Estimated by a model fitted to DFT

At the ML-predicted HSE06 level, a C vacancy beside Au on the C site in 4H-SiC shows a binding energy (Fermi level at the conduction band's bottom) of 1.44 eV. At the ML-HSE level, C on Hf's site next to interstitial vanadium (V, which isn't a vacancy) in monoclinic HfO2 in P21/c shows a pair binding energy (energy cost of separating the pair) for (C_Hf–vanadium_i)^2+ formed from C_Hf^0 + vanadium_i^2+ of 1.87 eV. According to estimated HSE06, interstitial Cl next to interstitial N in theta-Al2O3 in C2/m has a binding energy for E_F pinned at mid-gap of 1.12 eV.